Estimates for ideal, clean interfaces

We ran surrogate r²SCAN+rVV10 on CuAu(101) on WO3(−101) (monoclinic tungsten trioxide structure) (remark: this method failed a lab check: a work of adhesion's change between two substrates) and found that its work of separation W$_{sep}$ is 0.57 J m⁻².
When Pm$\bar{3}$m BaMoO$_3$(111) with a P6$_3$/mmc Nb$_4$AlC$_3$(0001) overlayer is calculated with surrogate r²SCAN+rVV10, the work of separation W$_{sep}$ is 2.98 J m⁻².
When the Ag(001)/Zr-terminated orthorhombic perovskite-structured SrZrO$_3$(010) interface is calculated with surrogate r²SCAN+rVV10 (remark: this method failed a lab check: a work of adhesion's change between two substrates), the work of separation W$_{sep}$ is 0.93 J m⁻².
We ran surrogate r²SCAN+rVV10 on C2/c Nb$_2$O$_5$(100) with a Pm$\bar{3}$m NdHg(111) overlayer (remark: this method failed a lab check: work of separation) and found that its work of separation W$_{sep}$ is 1.95 J m⁻².
When P4/mmm FePd(001) with a Pm$\bar{3}$m Pd$_3$Sn(111) overlayer is calculated with surrogate r²SCAN+rVV10, the work of separation W$_{sep}$ is 3.6 J m⁻².
When Fm-3m Ni(100) on P63/mcm Sc5Ge3(10-10) is calculated with surrogate r²SCAN+rVV10, the work of separation W$_{sep}$ is 4.07 J m⁻².
We ran surrogate r²SCAN+rVV10 on P6$_3$/mmc BaAgSb(10$\bar{1}$0) with a P6/mmm YCu$_5$(10$\bar{1}$0) overlayer (remark: this method failed a lab check: work of separation) and found that its work of separation W$_{sep}$ is 1.17 J m⁻².
When Cmc2$_1$ Sr$_2$Nb$_2$O$_7$(010) with a P4/mmm TiAl(001) overlayer is calculated with surrogate r²SCAN+rVV10 (remark: this method failed a lab check: work of separation), the work of separation W$_{sep}$ is 2.47 J m⁻².
When Cmcm DyCl$_3$(021) with a P$\bar{3}$m1 La$_2$O$_3$(0001) overlayer is calculated with surrogate r²SCAN+rVV10, the work of separation W$_{sep}$ is 0.47 J m⁻².
We ran surrogate r²SCAN+rVV10 on R$\bar{3}$m NaHoS$_2$(10$\bar{1}$4) with a Fm$\bar{3}$m YP(100) overlayer (remark: this method failed a lab check: work of separation) and found that its work of separation W$_{sep}$ is 1.35 J m⁻².
We ran surrogate r²SCAN+rVV10 on the Ir(111)/Ta-terminated TaN(10$\bar{1}$2) (tungsten carbide type) interface (remark: this method has passed no lab check, and failed one on pairs that react) and found that its work of separation W$_{sep}$ is 5.48 J m⁻².
We ran surrogate r²SCAN+rVV10 on P4/mcc NbTe$_4$(100) with a Fm$\bar{3}$m Rh(110) overlayer and found that its work of separation W$_{sep}$ is 2.41 J m⁻².
When Pm$\bar{3}$m YPd$_3$(111) with a Pm$\bar{3}$m NdB$_6$(111) overlayer is calculated with surrogate r²SCAN+rVV10, the work of separation W$_{sep}$ is 3.18 J m⁻².
We ran surrogate r²SCAN+rVV10 on Pm$\bar{3}$m YAg(100) with a Fd$\bar{3}$m ScNi$_2$(100) overlayer and found that its work of separation W$_{sep}$ is 3.1 J m⁻².
We ran surrogate r²SCAN+rVV10 on Fm$\bar{3}$m Li$_2$O(111) with a Pnna SnWO$_4$(010) overlayer and found that its work of separation W$_{sep}$ is 0.25 J m⁻².
We ran surrogate r²SCAN+rVV10 on Fm-3m MnS(100) on I-42d CuGaS2(110) and found that its work of separation W$_{sep}$ is 0.7 J m⁻².
We ran surrogate r²SCAN+rVV10 on the AgMg(110)/scheelite-structured LiYF$_4$(112) interface (remark: this method failed a lab check: a work of adhesion's change between two substrates) and found that its work of separation W$_{sep}$ is 0.52 J m⁻².
We ran surrogate r²SCAN+rVV10 on Fm$\bar{3}$m Ir(100) with an Im$\bar{3}$m Ta(110) overlayer and found that its work of separation W$_{sep}$ is 6.69 J m⁻².
We ran surrogate r²SCAN+rVV10 on Pm$\bar{3}$m CsPbCl$_3$(100) with a P4/nmm AgLaOS(001) overlayer and found that its work of separation W$_{sep}$ is 0.85 J m⁻².
We ran surrogate r²SCAN+rVV10 on P-3c1 Mg4Nb2O9(0001) on Fm-3m KF(100) and found that its work of separation W$_{sep}$ is 0.8 J m⁻².
When C2/c ZnSiO$_3$(100) with a Cmc2$_1$ Al$_4$CO$_4$(110) overlayer is calculated with surrogate r²SCAN+rVV10, the work of separation W$_{sep}$ is 2.04 J m⁻².
We ran surrogate r²SCAN+rVV10 on P-3m1 SrMg2Sb2(10-11) on P41212 TeO2(101) and found that its work of separation W$_{sep}$ is 0.91 J m⁻².
We ran surrogate r²SCAN+rVV10 on P4$_2$/mnm MoO$_2$(100) with a Pnma PtGe(001) overlayer and found that its work of separation W$_{sep}$ is 0.85 J m⁻².
When R$\bar{3}$m RbDyS$_2$(11$\bar{2}$0) with a Fm$\bar{3}$m Co(100) overlayer is calculated with surrogate r²SCAN+rVV10 (remark: this method failed a lab check: work of separation), the work of separation W$_{sep}$ is 1.5 J m⁻².